Estimates, from a fitted model

ML-estimated energy gap [electronvolts]
Ga$_{2}$Sn$_{0.03}$Ge$_{0.97}$PbSe$_{6}$ 1.94
Li$_{0.14}$Na$_{0.86}$AsSe$_{2}$ 1.71
NiO$_{0.92}$F$_{0.08}$ 3.82
Ga$_{0.832}$In$_{0.168}$As$_{0.31}$Sb$_{0.69}$ [F-43m, No. 216] 0.57
In$_{0.75}$Ga$_{0.25}$Te$_{0.99}$ 0.41
Sr3Ga0.99Al0.01P3 1.34
Ca$_{2}$BP$_{2}$F [Pnma, No. 62] 2.13
CuZn0.95Cd0.05OSe 1.16
As$_{0.2}$K$_{2}$S$_{7}$Sb$_{3.8}$ 1.87
CdRbSiO$_{3}$F 5.06
Fe$_{0.01}$Cd$_{0.99}$Te 1.52
Dy1.61Ga0.39CuS3.5 2.21
P$_{6}$Pd$_{2}$O$_{15}$ 3.15
Ag$_{0.3}$K$_{0.7}$NO$_{3}$ 3.33
CsAg$_{2}$TeS$_{5.7}$In$_{0.3}$ 2.00
CuSbPbS₂.₀₂Se₀.₉₈ 1.08
CeSbP$_{2}$O$_{8}$ 3.43
BiSBr$_{0.83}$Cl$_{0.17}$ 1.88
GaHg$_{2}$RbTe$_{4}$ 1.17
Ba7V6SbBrO23 2.98
Ca$_{2}$Re$_{0.05}$Os$_{1.95}$O$_{7}$ [Imma, No. 74] 0.24
CoC$_{2}$S$_{2}$As$_{2}$ 1.71
AuH$_{9}$N$_{3}$Cl$_{3}$ 2.96
HfSi$_{0.95}$Ti$_{0.05}$O$_{4}$ 6.12